Estimates, from a fitted model

For each compound: ML-estimated fundamental gap [eV]; ML-estimated Debye characteristic temperature [K]; ML-estimated electronic permittivity
SnCuInSe4, 1.06 202 8.1
RbFe0.06B0.94S3, 2.34 205 3.84
AlZnPS, 2.86 413 6.3
MgAl1.2Ga0.8S4, 3.78 383 4.90
Rb2CaP2O7, 7.25 379 2.47
Ge1.2MnPb1.8Se2Cl4, 2.21 166 6.2
BaBi0.97Fe0.03O3, 1.25 326 7.8
Y3CrS6, 1.40 336 7.5
In1.9Ga0.1Se3, 1.80 184 6.7
Ca0.8Sr2.2Fe2O5, 1.62 413 4.59
Ba0.5Ca0.5Cd2P2 (P-3m1, no. 164), 1.42 286 10.6
BiSnKSe4, 1.21 155 8.3
barium orthogermanate (Pnma, no. 62), 5.14 311 3.44
BaSeF, 2.10 230 3.83
HfNi0.9Cu0.1Sn (F-43m), 0.49 342 18.6
BaCaSeF, 2.83 256 4.22
ScKGe2O6, 5.17 464 3.06
Al5Cl7, 2.93 217 3.82
Co0.52Cu0.48TiO3, 2.24 508 5.1
Gd0.7Sm0.3NbO4, 4.76 408 4.63
PtSr2O3, 1.52 381 4.98
GaGe0.2P0.8, 1.87 413 10.2
Ga0.58In0.42As0.173Sb0.827, 0.41 241 14.4
BiSe0.9S0.1I, 1.33 128 10.7
DyGa3S6, 2.77 288 5.9
Sm2S2CN2 (P-3m1, no. 164), 3.18 261 5.01
Cd4In5NaSe14Sn2, 1.80 173 6.9
Nd1.75La0.25Hf2O7, 5.07 455 4.19
ZnS0.12O0.88 (P63mc, no. 186), 2.95 409 3.92
IrCa3S6, 1.51 294 6.6
Al4Ge3, 0.79 376 23.3
SnZnYSmO6, 4.28 445 3.92